# Learned estimates of DFT results for real and hypothetical materials (not first-principles results)

With ML-r2SCAN+rVV10, we obtain for orthorhombic Gd$_{3}$NbO$_{7}$(100) deposited on tetragonal CaMoO$_{4}$(101) (remark: this method failed a lab check) a work of separation per unit area of 1.71 J/m^2. With ML-r2SCAN with hybrid band edges, we obtain for an a-Sc$_{0.9}$Zr$_{0.1}$O$_{1.33}$N$_{0.15}$/GaN gate stack (remark: a learned potential made the glass; this method failed a lab check) an electron barrier height of 1.47 eV. Calculations on a P vacancy defect in Ca$_{11}$AlP$_{9}$ (space group Iba2, no. 45) with ML-r2SCAN with HSE06 band edges (remark: further charges may be stable) yield a (+/0) thermodynamic transition level above the valence band edge of 1.61 eV. With ML-r2SCAN+rVV10 with HSE06 band edges, we obtain for a film of CuPd(110) on baddeleyite-type HfO$_{2}$(001) an n-type Schottky barrier height of 2.03 eV. Calculations on In0.0625Al0.875Ga0.0625As/Hg0.5Cd0.5S0.625Se0.375 on InP(001) with ML-HSE06 with spin–orbit coupling (remark: this method failed a lab check) yield a conduction band offset of Hg$_{0.5}$Cd$_{0.5}$S$_{0.625}$Se$_{0.375}$ with respect to In$_{0.0625}$Al$_{0.875}$Ga$_{0.0625}$As of -1.23 eV. With ML-DFT-r2SCAN, we obtain for MgGaSbS (space group Pmn2$_{1}$, no. 31) a r2SCAN electronic dielectric constant of 7.68. With ML-r2SCAN+rVV10, we obtain for La$_{2}$PdTe$_{3}$ (space group Pnma, no. 62) a hole eff. mass of 0.62 m_e. Calculations on a Te vacancy defect in AgInGeTe$_{4}$ (space group I$\bar{4}$, no. 82) with ML-r2SCAN+rVV10 with HSE06 band edges (remark: further charges may be stable) yield a (0/-) thermodynamic transition level above the valence band edge of 0.82 eV. Calculations on a (10$\bar{1}$0)-oriented surface of UNi$_{6}$Ge$_{4}$ (space group P$\bar{6}$m2, no. 187) with an ML model of the study of adsorption in HSE06+D4 (starting from r2SCAN's structures) yield a HSE06+D4 adsorption energy of nitrogen of -1.23 eV. Calculations on a film of Sn(100) on LiYF$_{4}$(101) with ML-r2SCAN+rVV10 with HSE06 band edges yield an n-type Schottky barrier height of 4.06 eV. Calculations on melt-quenched amorphous BiAsS (atomic ratio Bi:As:S = 25:51:24) with ML-r2SCAN+rVV10 (remark: a learned potential made the glass) yield a ΔE$_{f}$ of -0.06 eV atom⁻¹. With ML-DFT-HSE06, we obtain for Fr$_{2}$PuF$_{7}$ (space group F23, no. 196) an estimated electronic band gap of 3.43 eV. Calculations on SrPdSn3 (space group I4mm) with ML-PBEsol with spin–orbit coupling yield a bulk resistivity at room temperature of 23.4 μΩ·cm. With ML-r2SCAN+U+rVV10 and HSE06, we obtain for Ga4CoNiCl16 (space group P1) a low-frequency dielectric constant of 4.88. With ML-r2SCAN+rVV10, we obtain for melt-quenched amorphous Si–B–Ge–Zr–O–N (22.18 at.% Si, 12.32 at.% B, 5.75 at.% Ge, 0.82 at.% Zr, 24.75 at.% O and 34.17 at.% N) (remark: a learned potential made the glass) a mass density of 2.88 g/cm3. Calculations on Mn(SeO3)2 (space group P21/c) with ML-r2SCAN, quasi-harmonic to first order yield an α$_{V}$/3 at 300 K (r2SCAN) of 8.9 ×10⁻⁶ K⁻¹. Calculations on AgBOF$_{2}$ (space group P2$_{1}$/c, no. 14) with ML-DFT-r2SCAN yield a hole eff. mass of 13.1 m_e. With ML-r2SCAN+rVV10 with HSE06 band edges, we obtain for RuAl(110) on LiNbO3(11−20) (lithium niobate structure) an n-type Schottky barrier height of 1.06 eV. With ML-DFT-HSE06, we obtain for a Zr dopant on a La site in La$_{4}$Al$_{2}$O$_{9}$ (space group P2$_{1}$/c, no. 14) (remark: further charges may be stable) a (0/-) thermodynamic transition level above the valence band edge of 5.48 eV. With ML-HSE06 with spin–orbit coupling, we obtain for In0.25Al0.5625Ga0.1875P/AlAs on GaAs(001) (remark: this method failed a lab check) a valence band offset of In$_{0.25}$Al$_{0.5625}$Ga$_{0.1875}$P with respect to AlAs of -0.17 eV. Calculations on Li$_{3}$GeBSe$_{2}$S$_{3}$ (space group P2$_{1}$, no. 4) with ML-r2SCAN+rVV10 yield a bulk modulus K of 38.0 GPa. Calculations on a film of Tl(0001) on OsO$_{2}$(110) with ML-r2SCAN+rVV10 (remark: this method failed a lab check) yield an interface separation energy of 1.53 J/m^2. Calculations on a film of Pt(111) on ZrSiO$_{4}$(101) with ML-r2SCAN+rVV10 with HSE06 band edges yield an n-type Schottky barrier height of 4.09 eV. With ML-r2SCAN+rVV10, we obtain for a (101)-oriented surface of Cr$_{3}$Si$_{2}$ (space group I4/mmm, no. 139) a work function of 4.42 eV.